A fitted model's guesses for real and hypothetical materials (not first-principles results).

P2O5 (C2/c, No. 15) by ML-r2SCAN -> lattice contribution to the thermal conductivity at 300 K (directional average, single isotope per element, r2SCAN + BTE) 17.0 W/m-K
K4B6Sb11 (R3, No. 146) by ML-r2SCAN -> lattice contribution to the thermal conductivity at 300 K (directional average, single isotope per element, r2SCAN + BTE) 0.321 W/m-K
MgCr8Ni3O28 (P-3m1), at 300 K by ML-r2SCAN+U -> κ_lat without phonon-isotope scattering 2.07 W/m-K
Ba2ZnPN (P21/m, No. 11), at T = 300 K by ML-r2SCAN+rVV10 -> κ_lat without phonon-isotope scattering 2.85 W/m-K
La2O2Te (R3m) by ML-r2SCAN -> lattice contribution to the thermal conductivity at 300 K (directional average, single isotope per element, r2SCAN + BTE) 6.3 W/m-K
SrSnSe2 (R-3m, No. 166) by ML-r2SCAN+rVV10 -> lattice contribution to the thermal conductivity at 300 K (directional average, single isotope per element, r2SCAN + BTE) 1.40 W/m-K
CsGaY2S5 (Pna21, No. 33), temperature: 300 by ML-r2SCAN -> lattice contribution to the thermal conductivity at 300 K (directional average, single isotope per element, r2SCAN + BTE) 1.22 W/m-K
FeAu2(SO4)4 (C2/m), at 300 K by ML-r2SCAN -> κ_lat without phonon-isotope scattering 1.98 W/m-K
Cs2KCoF6 (Immm, No. 71), at T = 300 K by ML-r2SCAN+U -> κ_lat without phonon-isotope scattering 0.99 W/m-K
SeS3 (Pnma), temperature: 300 by ML-r2SCAN+rVV10 -> lattice contribution to the thermal conductivity at 300 K (directional average, single isotope per element, r2SCAN + BTE) 1.47 W/m-K
Mg2Zn2BrN2Cl (I-42m, No. 121) by ML-r2SCAN -> lattice contribution to the thermal conductivity at 300 K (directional average, single isotope per element, r2SCAN + BTE) 4.5 W/m-K
SrRh2SnO6 (P3m1), at 300 K by ML-r2SCAN -> κ_lat without phonon-isotope scattering 9.3 W/m-K
CsAsO2S (P-1, No. 2), at T = 300 K by ML-r2SCAN+rVV10 -> κ_lat without phonon-isotope scattering 0.57 W/m-K
BaSr4Al4O11 (P-1, No. 2), at T = 300 K by ML-r2SCAN -> κ_lat without phonon-isotope scattering 1.89 W/m-K
Rb4EuP2S8 (Ibam, No. 72), at T = 300 K by ML-r2SCAN+rVV10 -> κ_lat without phonon-isotope scattering 0.51 W/m-K
In2GeAs6O14 (P21), at 300 K by ML-r2SCAN -> κ_lat without phonon-isotope scattering 1.29 W/m-K
Sr4In2Te2Se5 (P4/mbm), at 300 K by ML-r2SCAN+rVV10 -> κ_lat without phonon-isotope scattering 1.05 W/m-K
Ba2CaCuAl2F14 (C2/c), at 300 K by ML-r2SCAN -> κ_lat without phonon-isotope scattering 1.33 W/m-K
Si8MoW3O28 (Pnma), at 300 K by ML-r2SCAN+rVV10 -> κ_lat without phonon-isotope scattering 2.05 W/m-K
K10La6Tl3CuO20 (Cc, No. 9), at T = 300 K by ML-r2SCAN -> κ_lat without phonon-isotope scattering 1.42 W/m-K
Sr2Yb(BO3)2Cl (P21/m, No. 11), at T = 300 K by ML-r2SCAN -> κ_lat without phonon-isotope scattering 1.80 W/m-K
Sr2VO4F (C2/c), at 300 K by ML-r2SCAN -> κ_lat without phonon-isotope scattering 1.40 W/m-K
Cu2CdSiTe2S2 (C2, No. 5) by ML-r2SCAN+rVV10 -> lattice contribution to the thermal conductivity at 300 K (directional average, single isotope per element, r2SCAN + BTE) 3.6 W/m-K
Li2Mg2P3O9N (P213, No. 198), at T = 300 K by ML-r2SCAN -> κ_lat without phonon-isotope scattering 4.3 W/m-K
CdPSe4 (C2/m, No. 12), at T = 300 K by ML-r2SCAN+rVV10 -> κ_lat without phonon-isotope scattering 1.15 W/m-K
CaBe2O3 (Imm2, No. 44), temperature: 300 by ML-r2SCAN -> lattice contribution to the thermal conductivity at 300 K (directional average, single isotope per element, r2SCAN + BTE) 13.0 W/m-K
Ba4Ge3O10 (C2/m, No. 12) by ML-r2SCAN -> lattice contribution to the thermal conductivity at 300 K (directional average, single isotope per element, r2SCAN + BTE) 0.96 W/m-K
Lu2Sc4Hg3O12 (Fd-3m, No. 227) by ML-r2SCAN -> lattice contribution to the thermal conductivity at 300 K (directional average, single isotope per element, r2SCAN + BTE) 2.28 W/m-K
Cr2WO6 (P1, No. 1) by ML-r2SCAN -> lattice contribution to the thermal conductivity at 300 K (directional average, single isotope per element, r2SCAN + BTE) 20.3 W/m-K
RbCrP2Se7 (C2, No. 5) by ML-r2SCAN+rVV10 -> lattice contribution to the thermal conductivity at 300 K (directional average, single isotope per element, r2SCAN + BTE) 0.48 W/m-K
Li4P2O6 (P-3m1, No. 164), at T = 300 K by ML-r2SCAN -> κ_lat without phonon-isotope scattering 5.5 W/m-K
Zr2BeZnF12 (R-3, No. 148), at T = 300 K by ML-r2SCAN -> κ_lat without phonon-isotope scattering 1.81 W/m-K